Estimates, from a fitted model

For each compound: ML-estimated Debye temperature [K]; ML-estimated room-temperature thermal conductivity [W/(m K)]; ML-estimated formation energy [eV/atom]; ML-estimated bulk modulus B [GPa]
SrSmAgS3 is 263 1.13 -1.83 58
DyGe₃Ni is 299 20.0 -0.60 99
Nd₃Pt is 155 2.78 -0.66 51
Ge₂S₇Zn₃ is 309 2.72 -0.76 47.5
Sn0.2Pt0.8 is 227 15.6 -0.34 228
Ca₄In₂IrPt₈ is 234 20.0 -0.76 138
CuN₂Na is 340 5.2 0.12 37.6
MnSc₂ is 317 4.24 -0.15 66
Ir₃Mg₁₄ is 326 20.1 -0.23 68
GaPbSr is 185 2.22 -0.46 39.7
VNi2Ge (Fm-3m) is 264 10.0 -0.33 180
SrCo₁.₉Ni₀.₁As₂ is 264 12.4 -0.62 65
BiCrS₄Sn is 242 0.84 -0.59 49.5
Al₃C₃Nd₂V₄ is 480 9.5 -0.49 136
LaPt12B6 is 270 17.9 -0.42 225
Tl₀.₉₅Ni₁.₈₆Se₀.₈S₁.₂ is 188 9.8 -0.36 50